Surrogate-model predictions

surrogate HSE06 run on monoclinic HfO2, complex of Y substituting for Hf and interstitial N finished: binding energy for Y_Hf(-1) + N_i(-3) → Y_Hf–N_i(-4) = -0.35 eV